| Formula | Space group | System | Theory | Remark | Result |
|---|---|---|---|---|---|
| interface of PbTiO3 with KNbO3 grown on KTa0.75Nb0.25O3(001) | - | - | an ML model of a dielectric-dependent hybrid + spin-orbit coupling | this method failed a lab check | electron barrier from the first layer into the second -0.46 eV |
| ZnSn15F36 | C2/c | - | ML-DD-RSH-CAM with spin-orbit coupling | - | predicted band gap 6.01 eV |
| AgAlO2(10-10) (P63/mmc)/CuI(10-10) (P63mc) heterostructure | - | - | ML-r2SCAN+rVV10 with HSE06 band edges | - | valence offset (film less substrate) -1.70 eV |
| Tb6Zr6N11 | R-3m | - | ML-r²SCAN | - | formation energy -1.91 eV per atom |
| amorphous Ge68In32 oxide | - | - | ML-r²SCAN | a learned potential made the glass | static dielectric constant 10.0 |
| K4MgNb5O15 | Immm | - | ML-r²SCAN | - | bulk modulus 190 GPa |
| PdAuZn6 | C2/m | neutral zinc monovacancy (V_Zn), Zn-rich | ML-r²SCAN | - | formation energy 0.45 eV |
| Zn14Sb9 | I4122 | - | ML-r2SCAN+rVV10 | - | predicted band gap 0.00 eV |
| Ba2MnCu2N | Pc | (10-2) facet | ML-r²SCAN | - | work function 2.33 eV |
| Rh(111)/monolayer HfS2 contact | - | - | ML-r2SCAN+rVV10 with HSE06 band edges | this method failed a lab check | electron barrier 0.55 eV |
| HfV6Rh | P21/m | (001) surface | ML-r²SCAN | - | surface energy 2.50 J/m² |
| CrPTeS3 | C2/m | - | ML-HSE06 | - | predicted band gap 1.58 eV |